Estimates for ideal, clean interfaces

ML-estimated r2SCAN+rVV10 predicts that the NaTmS2(0001) (R-3m)/TlF3(101) (Pnma) interface has a work of interfacial separation of 1.4 J/m^2. ML-estimated r2SCAN+rVV10 gives Fm-3m HfN(100) on P-6m2 WN(10-10) a work of interfacial separation of 2.8 J/m^2. ML-estimated r2SCAN+rVV10 gives the Ru(10-11) (P6_3/mmc)/RhF3(01-12) (R-3c) interface (remark: this method failed a lab check: work of separation) a work of interfacial separation of 2 J/m^2. ML-estimated r2SCAN+rVV10 predicts that P-3m1 Ni2In3(0001) on Pnma Pt3Ge2(100) has a work of interfacial separation of 2.8 J/m^2. ML-estimated r2SCAN+rVV10 predicts that the RuO2(110) (P4_2/mnm)/LaCuO2(01-12) (R-3m) interface (remark: this method failed a lab check: work of separation) has a work of interfacial separation of 1.9 J/m^2. ML-estimated r2SCAN+rVV10 predicts that the Fe(110) (Im-3m)/CuAl2(101) (I4/mcm) interface has a work of interfacial separation of 3.8 J/m^2. ML-estimated r2SCAN+rVV10 gives the Dy(0001) (P6_3/mmc)/TaGe2(0001) (P6_222) interface a work of interfacial separation of 3.2 J/m^2. ML-estimated r2SCAN+rVV10 gives the Ir2P(100) (Fm-3m)/Sc3InN(100) (Pm-3m) interface a work of interfacial separation of 4.7 J/m^2.